Machine-learning estimates, not calculations

Within surrogate r2SCAN+rVV10, the ruthenium (10-11)/cobalt aluminide (110) interface is found to have an ideal work of separation (W_sep) of 4.83 J m-2.
Cmcm ScGe(001) on Fm-3m Al(110) was studied in surrogate r2SCAN+rVV10, where its ideal work of separation (W_sep) equals 1.61 J m-2.
P63/mmc Ru(0001) on Pm-3m Ni3Ge(111) was studied in surrogate r2SCAN+rVV10, where its ideal work of separation (W_sep) equals 4.51 J m-2.
Pbca HfO2(010) on F-43m LiZnN(110) was studied in surrogate r2SCAN+rVV10, where its ideal work of separation (W_sep) equals 1.13 J m-2.
the nickel ferrite (100) [spinel (110)]/zinc selenide (110) interface was studied in surrogate r2SCAN+rVV10, where its ideal work of separation (W_sep) equals 1.21 J m-2.
the hexagonal molybdenum ditelluride (0001)/boron subarsenide (01-12) interface was studied in surrogate r2SCAN+rVV10, where its ideal work of separation (W_sep) equals 0.48 J m-2.
Within surrogate r2SCAN+rVV10, Fd-3m YNi2(110) on P-4m2 AlGaAs2(100) [zincblende (110)] (remark: this method failed a lab check: work of separation) is found to have an ideal work of separation (W_sep) of 2.54 J m-2.
Within surrogate r2SCAN+rVV10, the Nb6C5 (11-1)/copper monotelluride (001) interface is found to have an ideal work of separation (W_sep) of 1.58 J m-2.
the pentatantalum trisilicide (101)/Pt2Ge (11-21) interface was studied in surrogate r2SCAN+rVV10, where its ideal work of separation (W_sep) equals 4.27 J m-2.
Within surrogate r2SCAN+rVV10, P-43m Cu3NbS4(110) on Pnma YScO3(001) is found to have an ideal work of separation (W_sep) of 1.25 J m-2.
Within surrogate r2SCAN+rVV10, the HgIn (01-12)/V3B2 (100) interface is found to have an ideal work of separation (W_sep) of 2.61 J m-2.
Within surrogate r2SCAN+rVV10, I4/mcm Ta2Si(112) on Imm2 Cu2SnTe3(121) is found to have an ideal work of separation (W_sep) of 2.62 J m-2.
Within surrogate r2SCAN+rVV10, the osmium (0001)/hafnium (0001) interface is found to have an ideal work of separation (W_sep) of 5.75 J m-2.
Fm-3m PbSe(100) on P4/nmm BiOBr(001) was studied in surrogate r2SCAN+rVV10, where its ideal work of separation (W_sep) equals 0.28 J m-2.
the pentavanadium trisilicide (100)/TiAlN2 (001) [rock salt (100)] interface was studied in surrogate r2SCAN+rVV10, where its ideal work of separation (W_sep) equals 3.43 J m-2.
Within surrogate r2SCAN+rVV10, the titanium disilicide (111) [Fddd]/Hf3Al3C5 (0001) interface is found to have an ideal work of separation (W_sep) of 2.36 J m-2.